Surrogate-model predictions

[estimated r²SCAN+rVV10] Pm-3n V3Si(110) on P63/mmc Nb2GaC(0001): work of separation W_sep = 4.61 J m-2
[estimated r²SCAN+rVV10] NbIr(101) [P4/mmm]/NbN(10-10) [P-6m2] junction: work of separation W_sep = 3.44 J m-2
[estimated r²SCAN+rVV10] Fe(110)/rutile-structured MgF2(110) interface (remark: this method failed a lab check: a work of adhesion's change between two substrates): work of separation W_sep = 0.98 J m-2
[estimated r²SCAN+rVV10] I4/m Ti5Se4(100) on I-42m V3S(101): work of separation W_sep = 1.8 J m-2
[estimated r²SCAN+rVV10] Tm(0001) [P63/mmc]/Nb2C(201) [Pnma] junction: work of separation W_sep = 3.69 J m-2
[estimated r²SCAN+rVV10] C(111) [Fd-3m]/GeTe(110) [Fm-3m] junction: work of separation W_sep = 2.6 J m-2
[estimated r²SCAN+rVV10] PdTe(10-10) [P63/mmc]/ThP(100) [Fm-3m] junction: work of separation W_sep = 1.15 J m-2
[estimated r²SCAN+rVV10] RhF3(01-12) [R-3c]/HfO2(010) [Pbca] junction: work of separation W_sep = 2.41 J m-2
[estimated r²SCAN+rVV10] Pm-3m SrZrO3(100) on F-43m CuI(110): work of separation W_sep = 0.63 J m-2
[estimated r²SCAN+rVV10] Cmcm LaRh(001) on P4/nmm ZrSiSe(001): work of separation W_sep = 1.31 J m-2
[estimated r²SCAN+rVV10] SiC(110) [F-43m]/LaCrO3(001) [Pnma] junction: work of separation W_sep = 3.66 J m-2
[estimated r²SCAN+rVV10] Pt3Ge2(001) [Pnma]/La(111) [Fm-3m] junction: work of separation W_sep = 3.08 J m-2
[estimated r²SCAN+rVV10] TiTc(111) [Pm-3m]/HfS2(0001) [P-3m1] junction (remark: this method failed a lab check: work of separation): work of separation W_sep = 1.96 J m-2
[estimated r²SCAN+rVV10] Fd-3m PrMg2(111) on Fm-3m ZrO2(111) (remark: this method failed a lab check: work of separation): work of separation W_sep = 1.34 J m-2
[estimated r²SCAN+rVV10] Ca(001)/rutile-structured SnO2(101) interface (remark: this method failed a lab check: a work of adhesion's change between two substrates): work of separation W_sep = 3.37 J m-2
[estimated r²SCAN+rVV10] Hf2Si(001) [I4/mcm]/AlTaO4(010) [Pbcn] junction (remark: this method failed a lab check: work of separation): work of separation W_sep = 2.45 J m-2
[estimated r²SCAN+rVV10] WP2(010) [Cmc21]/Ba2PbO4(112) [I4/mmm] junction (remark: this method failed a lab check: work of separation): work of separation W_sep = 1.46 J m-2
[estimated r²SCAN+rVV10] ScB12(110) [Fm-3m]/ZnP2(001) [P43212] junction (remark: this method failed a lab check: work of separation): work of separation W_sep = 1.93 J m-2
[estimated r²SCAN+rVV10] SrSn(010) [Cmcm]/ZnSe(110) [F-43m] junction (remark: this method failed a lab check: work of separation): work of separation W_sep = 0.64 J m-2
[estimated r²SCAN+rVV10] Ti3Al(0001) [P63/mmc]/V3Ge(111) [Pm-3n] junction: work of separation W_sep = 4.04 J m-2
[estimated r²SCAN+rVV10] MoN(10-10) [P63mc]/LaZn5(10-10) [P6/mmm] junction: work of separation W_sep = 3.15 J m-2
[estimated r²SCAN+rVV10] V3S(100) [I-42m]/Ta2Ni(110) [I4/mcm] junction: work of separation W_sep = 4.56 J m-2
[estimated r²SCAN+rVV10] Nb3Ge(100) [Pm-3n]/LuMg(100) [Pm-3m] junction: work of separation W_sep = 3.38 J m-2
[estimated r²SCAN+rVV10] ScNbO4(110) [P2/c]/Dy2O3(110) [Ia-3] junction: work of separation W_sep = 2.75 J m-2
[estimated r²SCAN+rVV10] Ta(110)/scheelite-structured CaMoO4(112) interface (remark: this method failed a lab check: a work of adhesion's change between two substrates): work of separation W_sep = 2.14 J m-2
[estimated r²SCAN+rVV10] ScAlN2(010) [Pmc21] [wurtzite (10-10)]/TeO3(0001) [R-3c] junction: work of separation W_sep = 3.27 J m-2
[estimated r²SCAN+rVV10] Pnma IrSi(010) on P6/mmm ZrB2(10-11): work of separation W_sep = 3.5 J m-2
[estimated r²SCAN+rVV10] P6/mmm YB2(10-11) on Pm-3n Nb3Au(100): work of separation W_sep = 3.36 J m-2
[estimated r²SCAN+rVV10] PtIn2(111) [Fm-3m]/In(110) [I4/mmm] junction: work of separation W_sep = 1.27 J m-2
[estimated r²SCAN+rVV10] Ni(001)/calcite-structured CaCO3(10−14) interface (remark: this method failed a lab check: a work of adhesion's change between two substrates): work of separation W_sep = 0.93 J m-2
[estimated r²SCAN+rVV10] SrMg(100) [Pm-3m]/K2Pt(110) [Fm-3m] junction (remark: this method failed a lab check: work of separation): work of separation W_sep = 1.32 J m-2
[estimated r²SCAN+rVV10] Mg2Sn(111) [Fm-3m]/Zn2PN3(100) [Cmc21] junction: work of separation W_sep = 1.11 J m-2